Compound; Symmetry; System; Method; VBM depth below vacuum [eV]
ScAgSrTe₃; P2₁/m; (100) surface; ML-r²SCAN; 4.7